Surrogate-model predictions

| crystal | theory | remark | work of separation [J/m²] |
|---|---|---|---|
| VN(100) (Fm$\bar{3}$m) on LuPd(110) (Pm$\bar{3}$m) | surrogate r²SCAN+rVV10 | - | 2.18 |
| CaZnF4(112)/RbLaS2(0001) | surrogate r²SCAN+rVV10 | - | 0.3 |
| P63/mmc Ti2InN(0001) on P63/mmc Zr(10-11) | surrogate r²SCAN+rVV10 | - | 3.86 |
| R-3m LiPb(11-20) on R-3m Bi2Te3(0001) | surrogate r²SCAN+rVV10 | this method failed a lab check: work of separation | 0.48 |
| P63/mcm Zr5Si3(10-10) on P-3m1 SiTe2(0001) | surrogate r²SCAN+rVV10 | - | 2.77 |
| Ti$_{2}$GaN(0001) (P6$_{3}$/mmc) on Ti$_{2}$Se(010) (Pnnm) | surrogate r²SCAN+rVV10 | - | 3.64 |
| PtSi(100) (Pnma) on GaAs(100) (F$\bar{4}$3m) | surrogate r²SCAN+rVV10 | this method failed a lab check: work of separation | 1.91 |
| Nb$_{2}$GaC(10$\bar{1}$0) (P6$_{3}$/mmc) on CdTe(100) (F$\bar{4}$3m) | surrogate r²SCAN+rVV10 | this method failed a lab check: work of separation | 0.92 |
| Rh(001) on BaWO4(101) (scheelite structure) | surrogate r²SCAN+rVV10 | this method failed a lab check: a work of adhesion's change between two substrates | 0.86 |
| Ta$_{2}$B(001) (I4/mcm) on NbSi$_{2}$(0001) (P6$_{2}$22) | surrogate r²SCAN+rVV10 | - | 4.55 |
| La(110) (Fm$\bar{3}$m) on LiZnN(100) (F$\bar{4}$3m) | surrogate r²SCAN+rVV10 | this method failed a lab check: work of separation | 2.56 |
| R-3m Bi4Se3(0001) on Im-3m Mo(100) | surrogate r²SCAN+rVV10 | - | 2.8 |
| NbB$_{2}$(0001) (P6/mmm) on Ni$_{3}$B(010) (Pnma) | surrogate r²SCAN+rVV10 | - | 5.58 |
| Pt(111) (Fm$\bar{3}$m) on YOF(0001) (R$\bar{3}$m) | surrogate r²SCAN+rVV10 | this method failed a lab check: work of separation | 0.56 |
| CuS(0001) (P6$_{3}$/mmc) on Cu$_{2}$GeTe$_{3}$(101) (Imm2) | surrogate r²SCAN+rVV10 | - | 1.07 |
| Ir(100) (Fm$\bar{3}$m) on Pd$_{20}$Te$_{7}$(01$\bar{1}$2) (R$\bar{3}$) | surrogate r²SCAN+rVV10 | - | 3.71 |